Estimated by a model fitted to DFT

Fe (100) (Im-3m) with a ScGe (010) (Cmcm) overlayer / ML-r²SCAN+rVV10 / separation work: 3.1 J/m^2
R-3c Ni3C(01-12) on P63/mmc Lu(0001) / ML-r²SCAN+rVV10 / separation work: 4.3 J/m^2
TmTl (110) (Pm-3m) with a PtGe2 (110) (Pnnm) overlayer / ML-r²SCAN+rVV10 / separation work: 2.1 J/m^2
Pm-3n Mo3Si(110) on P4/mmm TiAlN2(110) [rock salt (100)] / ML-r²SCAN+rVV10 / separation work: 2.7 J/m^2
Au (100) (Fm-3m) with a Ni3Sn4 (001) (C2/m) overlayer / ML-r²SCAN+rVV10 / separation work: 2.4 J/m^2
ZnTe (100) (F-43m) with a CdSe (100) (F-43m) overlayer / ML-r²SCAN+rVV10 / separation work: 1.4 J/m^2
Rh (001)/NaF (110) stack / ML-r²SCAN+rVV10 (remark: this method failed a lab check: a work of adhesion's change between two substrates) / ideal work of separation (W_sep): 0.7 J/m^2
RuAl (100) (Pm-3m) with an YSi2 (11-20) (P6/mmm) overlayer / ML-r²SCAN+rVV10 / separation work: 5.2 J/m^2
K (111) (Im-3m) with a TiTc (111) (Pm-3m) overlayer / ML-r²SCAN+rVV10 / separation work: 1.2 J/m^2
P6/mmm ScB2(0001) on Pm-3n V3Ge(111) / ML-r²SCAN+rVV10 / separation work: 5.6 J/m^2
CdS (100) (F-43m) with a ZrGe2 (010) (Cmcm) overlayer / ML-r²SCAN+rVV10 (remark: this method failed a lab check: work of separation) / separation work: 1.8 J/m^2
Pm-3m NdZn(100) on Fm-3m LaN(100) / ML-r²SCAN+rVV10 (remark: this method failed a lab check: work of separation) / separation work: 2.2 J/m^2